# Approximate values from a learned model for materials that may not exist

[ML-r2SCAN] Ta21Ti3Se2S14 (space group Pnma): total DOS at the Fermi energy = 0.341 per eV per atom
[ML-r2SCAN] V2SrRu3 (space group P4/mmm): real relative permittivity (n² − k²) at 633 nm = 4.8
[ML-DD-r2SCANH] Mg3NF3 (space group Pm-3m): DD-r²SCANH direct–fundamental gap difference Eg,dir − Eg = 0.019 eV
[ML-HSE06] Cu2CdSnTe3S (space group Cm), substitutional yttrium impurity at the cadmium site (remark: further charges may be stable): charge-state transition level (0/+) under the CBM = 0.01 eV